Neural-network predictions for known or invented materials:

Task: estimate the ML-r²SCAN+rVV10 result for a film of Ba3Nb2O8(01-15) on ZnO(0001)B, lattice match 2 (remark: this method failed a lab check).
Answer: separation work 1.47 J/m^2

Q: What does ML-r²SCAN+rVV10 give for a film of Zn(0001) on BaSnO3(100), lattice match 2 (remark: this method failed a lab check)?
A: The separation work is 1.17 J/m^2.

Q: What does ML-r²SCAN+rVV10 give for a film of GaS(0001) on La3TaO7(001) (remark: this method failed a lab check)?
A: The separation work is 0.35 J/m^2.

Q: What does ML-r²SCAN+rVV10 give for a film of Al4CO4(010) on FeP2(101) (remark: this method failed a lab check)?
A: The separation work is 1.31 J/m^2.

Task: estimate the ML-r²SCAN+rVV10 result for a film of cubic ZrO2(111) on Cu2HgSiTe4(001) (remark: this method failed a lab check).
Answer: separation work 0.40 J/m^2

Task: estimate the ML-r²SCAN+rVV10 result for a film of Li2S(111) on GaAs(110) (remark: this method failed a lab check).
Answer: separation work 0.27 J/m^2

Task: estimate the ML-r²SCAN+rVV10 result for a film of K2PdCl4(001) on hexagonal CdSe(11-20), lattice match 2 (remark: this method failed a lab check).
Answer: separation work 0.16 J/m^2

Task: estimate the ML-r²SCAN+rVV10 result for a film of cubic La(111) on CaO2(001) (remark: this method failed a lab check).
Answer: separation work 6.96 J/m^2